Surrogate-model predictions

* P63/mmc Tc(0001) on I4/mmm WSi2(101): ML-estimated r²SCAN+rVV10 interface separation energy 4.32 J/m2
* cubic Cu3Au(111) on cubic SrMnO3(111): ML-estimated r²SCAN+rVV10 (remark: this method failed a lab check: work of separation) interface separation energy 1.81 J/m2
* C2/m CuAl(001) on P-3m1 CaCd2Sb2(0001): ML-estimated r²SCAN+rVV10 (remark: this method failed a lab check: work of separation) interface separation energy 1.57 J/m2
* cubic CaO(100) on rhombohedral B6O(01-12): ML-estimated r²SCAN+rVV10 interface separation energy 1.08 J/m2
* Zr(0001) on TiSi(001) (FeB structure): ML-estimated r²SCAN+rVV10 (remark: this method has passed no lab check, and failed one on pairs that react) work of interfacial separation per unit area 3.38 J/m2
* Fd-3m TiW(110) [bcc (110)] on Fddd InOF(011): ML-estimated r²SCAN+rVV10 (remark: this method failed a lab check: work of separation) interface separation energy 3.31 J/m2
* cubic AlSb(110) on tetragonal CaCrO4(100): ML-estimated r²SCAN+rVV10 interface separation energy 0.94 J/m2
* cubic InTe(100) on cubic CdSe(100): ML-estimated r²SCAN+rVV10 (remark: this method failed a lab check: work of separation) interface separation energy 0.57 J/m2